Machine-learning estimates, not calculations

Q: What does ML-predicted r²SCAN+rVV10 give for an orthorhombic TiGe2(111)/monoclinic HfS3(001) stack (remark: this method failed a lab check: work of separation)?
A: The ideal work of separation is 0.3 J/m^2.